Estimates for ideal, clean interfaces

Q: What does surrogate r2SCAN+rVV10 give for I4/m Nb5Te4(100) on Pm-3m SrTl(100)?
A: The ideal work of separation is 0.87 J/m2.

Q: What does surrogate r2SCAN+rVV10 give for fcc Au (110) grown on hexagonal BaAgSb (10$\bar{1}$0) (remark: this method failed a lab check: work of separation)?
A: The ideal work of separation is 1.61 J/m2.

Q: What does surrogate r2SCAN+rVV10 give for Pmmn Cu3Sn(100) on R-3m Sb(0001)?
A: The ideal work of separation is 0.93 J/m2.

Q: What does surrogate r2SCAN+rVV10 give for orthorhombic Zr$_{3}$AlN (021) grown on hexagonal HfB$_{2}$ (10$\bar{1}$1)?
A: The ideal work of separation is 4.03 J/m2.

Task: estimate the surrogate r2SCAN+rVV10 result for fcc Cu (100) grown on pyrochlore La$_{2}$Sn$_{2}$O$_{7}$ (100) (remark: this method failed a lab check: work of separation).
Answer: ideal work of separation 1.16 J/m2

Task: estimate the surrogate r2SCAN+rVV10 result for P42/nmc Nb4O5(101) on P63/mmc Cd(0001).
Answer: ideal work of separation 1.25 J/m2

Q: What does surrogate r2SCAN+rVV10 give for tetragonal Zr$_{9}$S$_{2}$ (001) grown on tetragonal Nb$_{5}$Si$_{3}$ (100)?
A: The ideal work of separation is 3.95 J/m2.

Task: estimate the surrogate r2SCAN+rVV10 result for cubic TiW (110) [bcc (110)] grown on orthorhombic Ba$_{2}$ZnAs$_{2}$ (010) (remark: this method failed a lab check: work of separation).
Answer: ideal work of separation 1.41 J/m2

Q: What does surrogate r2SCAN+rVV10 give for hexagonal TiB$_{2}$ (0001) grown on B$_{27}$-TiB (101)?
A: The ideal work of separation is 6.69 J/m2.

Q: What does surrogate r2SCAN+rVV10 give for orthorhombic Cu$_{2}$SnTe$_{3}$ (101) grown on hexagonal NbSi$_{2}$ (0001)?
A: The ideal work of separation is 1.75 J/m2.

Task: estimate the surrogate r2SCAN+rVV10 result for V (110)/litharge-type SnO (001) (remark: this method failed a lab check: a work of adhesion's change between two substrates).
Answer: ideal work of separation 1.56 J/m2

Task: estimate the surrogate r2SCAN+rVV10 result for C2/c Cu6Sn5(001) on Pmmn Cu3Sn(100).
Answer: ideal work of separation 1.89 J/m2

Q: What does surrogate r2SCAN+rVV10 give for cubic YH$_{2}$ (111) grown on rhombohedral NaInS$_{2}$ (10$\bar{1}$1) (remark: this method failed a lab check: work of separation)?
A: The ideal work of separation is 1.02 J/m2.

Task: estimate the surrogate r2SCAN+rVV10 result for hexagonal NdGa$_{2}$ (0001) grown on orthorhombic CaBr$_{2}$ (100) (remark: this method failed a lab check: work of separation).
Answer: ideal work of separation 0.7 J/m2

Q: What does surrogate r2SCAN+rVV10 give for tetragonal SrTiN$_{2}$ (001) grown on monoclinic ZrS$_{3}$ (001)?
A: The ideal work of separation is 0.61 J/m2.

Task: estimate the surrogate r2SCAN+rVV10 result for cubic Nb$_{3}$Al$_{2}$C (100) grown on monoclinic BiVO$_{4}$ (010) (remark: this method failed a lab check: work of separation).
Answer: ideal work of separation 2.41 J/m2